Learned estimates of DFT results for known or invented materials.

Task: estimate the ML-DFT-r2SCAN result for Os2P3 in P6_3/mmc.
Answer: incompressibility 234 GPa

Task: estimate the ML-DFT-r2SCAN result for Ca3Cu2 in R-3.
Answer: ΔHf -0.06 eV per atom

Task: estimate the ML-r²SCAN+rVV10 result for Y2AlSiP2 in Pn-3m.
Answer: ωp 4.21 eV

Q: What does ML-DFT-r2SCAN give for Sr2La8Cu20Rh3Au in P4/mmm?
A: The estimated energy gap is 0.00 eV.